Values estimated by a neural network for materials that may not exist (not simulated directly):

When Fm-3m Ir(110) on F-43m InP(110) is calculated with ML-r²SCAN+rVV10 with HSE06 band edges (remark: this method failed a lab check), the Schottky barrier height for electrons is 0.32 eV.
When cubic Ca (100) deposited on cubic BaSe (100) is calculated with ML-r²SCAN+rVV10 with HSE06 band edges (remark: this method failed a lab check), the Schottky barrier height for electrons is 0.04 eV.